# ML estimates for possibly hypothetical materials (not simulated directly)

crystal; space group; case; theory; ionization potential [eV]
Al2ScYO6(110) slab; #88; from the bulk band edges; ML-r²SCAN; 6.56
PbBa3Br4F4(105) slab; #99; from the bulk band edges; ML-r²SCAN; 6.45
Mg4ZnS5; R3m; (10-17) surface, from the bulk band edges; ML-r2SCAN+rVV10; 6.43
Ca2Sr3Si2N6(110) slab; #15; from the bulk band edges; ML-HSE; 2.65
Fe2Sr3TeO9(01-12) slab; #165; from the bulk band edges; ML-HSE; 6.43
AlZn2AgTe4(101) slab; #121; from the bulk band edges; ML-HSE; 5.63
SnCdK2(001) slab; #63; from the bulk band edges; ML-r²SCAN; 2.45
MnCa4O5(111) slab; #21; from the bulk band edges; ML-r²SCAN; 3.43